Estimates, from a fitted model

# ML-estimated C_33 [gigapascals]; ML-estimated heat of formation [eV/at.]
Sr0.74Ca0.26CuO2 | 170 -1.97
P-421c S2O4.25C0.75F2 | 22.9 -1.26
Mo5Ge2.25Si0.75 | 371 -0.24
Tb0.8Gd0.2 | 71 -0.09
Rb4Mg3Zr5F30 | 85 -3.84
La1.77Ba0.23CuO4 | 240 -2.88
HoNi2Al2C | 232 -0.61
Ba5Sb3F | 56 -1.69
NdSn6V6 | 257 -0.28
ErHg3Br6 | 37.1 -1.14
P63/mmc Ge0.05Se0.95 | 47.2 -0.01
BrCuF | 27.3 -1.09
P42/nmc Zr0.91Ce0.09O2 | 264 -3.78
I4/mmm Al2CDyFe2 | 233 -0.44
CeGe5Pd | 149 -0.50
F2 | 11.0 -0.22